Estimates, from a fitted model

Columns: ML-estimated band gap [electronvolts]; ML-estimated volume per atom [Å³]
Na0.35K0.65Ag2PS4, 2.90 22.3
Sr3Co0.2Ni0.8P2O9, 3.97 12.69
CsC3O1.88Se0.12ReH, 2.82 17.98
La0.2Nd0.8O6, 2.22 15.39
NaSn1.5Hf0.5BiO6, 3.39 12.91
CsSnGeCl7, 3.96 30.9
GeClN, 4.19 19.30
Sn0.97Ge0.03TiSe3, 0.62 24.2